# A fitted model's guesses (not first-principles results)

- Fe3MnTa2O9 (space group Immm): ML-hybrid DFT (HSE06) estimated energy gap 2.38 eV
- hedyphane (Ca2Pb3(AsO4)3Cl): ML-hybrid DFT (HSE06) estimated energy gap 4.66 eV
- Sr22Ta10O47 (space group No. 1): ML-hybrid DFT (HSE06) estimated energy gap 4.88 eV
- CaLaMnSbO6 (space group Pc): ML-hybrid DFT (HSE06) estimated energy gap 3.43 eV
- C6H13O3PSe (space group No. 9): ML-hybrid DFT (HSE06) estimated energy gap 5.44 eV
- Ba2SrIn2O6 (space group No. 139): ML-hybrid DFT (HSE06) estimated energy gap 2.16 eV
- K2LiSc3F12 (space group R-3m): ML-hybrid DFT (HSE06) estimated energy gap 8.70 eV
- KV3O6(SeO3)2 (space group No. 8): ML-hybrid DFT (HSE06) estimated energy gap 3.36 eV
- Ta6H17C17BrO14 (space group No. 2): ML-hybrid DFT (HSE06) estimated energy gap 3.07 eV
- CaLu2O4 (space group No. 15): ML-hybrid DFT (HSE06) estimated energy gap 5.44 eV
- Sr2MgIn3Ga3Sn3N12 (space group No. 2): ML-hybrid DFT (HSE06) estimated energy gap 1.74 eV
- C3H5FeBr3N2 (space group No. 15): ML-hybrid DFT (HSE06) estimated energy gap 3.20 eV